Machine-learning estimates, not calculations

{"compound": "ZnSe", "system": "0 state of W_int, zinc-blende", "method": "estimated r2SCAN", "migration barrier [eV]": 1.09}
{"compound": "BeO", "system": "Ti on Be moving with a neighbouring V_Be [0], wurtzite", "method": "ML-estimated HSE06", "energy barrier for diffusion (excluding formation) [eV]": 2.34}
{"compound": "4H-SiC", "system": "Hf_Si–V_Si pair [0]", "method": "ML-predicted r2SCAN", "activation energy for migration [eV]": 5.3}
{"compound": "MgO", "space_group": "Fm-3m", "system": "nearest-neighbor pair of Zn substituting for Mg and substitutional Ge on the Mg sublattice", "method": "surrogate HSE06", "remark": "shallow levels aren't counted", "depth of the +3/+2 level below the CBM [eV]": 6.41}